{"formula": "film of TiPt3 on SiGe(001)", "xc": "ML-r2SCAN with HSE06 band edges", "remark": "this method failed a lab check", "electron barrier [eV]": 0.7}
{"formula": "film of YIr on InAlP2(001)", "xc": "ML-r2SCAN with HSE06 band edges", "remark": "this method failed a lab check", "electron barrier [eV]": 0.8}